Estimated by a model fitted to DFT

V₃B₂(110)/HgI₂(001) interface / ML-predicted r2SCAN+rVV10 (remark: this method failed a lab check: work of separation) / work of separation per unit area 2.3 J/m^2
P63/mmc Co(0001) on Pnma YScO3(100) / ML-predicted r2SCAN+rVV10 (remark: this method failed a lab check: work of separation) / work of separation per unit area 1.5 J/m^2
Au(111)/BaO-terminated BaTiO₃(001) (cubic perovskite type) interface / ML-predicted r2SCAN+rVV10 (remark: this method failed a lab check: a work of adhesion's change between two substrates) / interface separation energy 0.8 J/m^2
SrTl(110)/YAg(110) interface / ML-predicted r2SCAN+rVV10 / work of separation per unit area 1.5 J/m^2
P6/mmm FeSn(0001) on Pm-3m LaZn(111) / ML-predicted r2SCAN+rVV10 / work of separation per unit area 2.7 J/m^2
Al(111)/AgGaS₂(103) interface / ML-predicted r2SCAN+rVV10 (remark: this method failed a lab check: work of separation) / work of separation per unit area 1.2 J/m^2
HfH₂(101)/TaN(10-10) [P-6m2] interface / ML-predicted r2SCAN+rVV10 / work of separation per unit area 3 J/m^2
LiC(011)/Ag₂O₃(010) interface / ML-predicted r2SCAN+rVV10 / work of separation per unit area 1.9 J/m^2
PtSn(10-10)/Cr(100) interface / ML-predicted r2SCAN+rVV10 / work of separation per unit area 2.7 J/m^2
GaAs(100)/PdS₂(001) interface / ML-predicted r2SCAN+rVV10 / work of separation per unit area 0.5 J/m^2
RbLuSe₂(0001)/MgO₂H₂(0001) interface / ML-predicted r2SCAN+rVV10 / work of separation per unit area 0.2 J/m^2
Hf₂Ge(101)/MoSe₂(0001) interface / ML-predicted r2SCAN+rVV10 (remark: this method failed a lab check: work of separation) / work of separation per unit area 0.7 J/m^2
tetragonal MoO₂(100)/TaON(100) interface / ML-predicted r2SCAN+rVV10 (remark: this method failed a lab check: work of separation) / work of separation per unit area 3.2 J/m^2
PtCoO₂(0001)/Ni₃S₂(10-11) interface / ML-predicted r2SCAN+rVV10 / work of separation per unit area 3.7 J/m^2
Ru₅Si₃(100)/FeSi₂(010) interface / ML-predicted r2SCAN+rVV10 (remark: this method failed a lab check: work of separation) / work of separation per unit area 4.2 J/m^2
TaC(100)/BeO(10-10) interface / ML-predicted r2SCAN+rVV10 (remark: this method failed a lab check: work of separation) / work of separation per unit area 0.8 J/m^2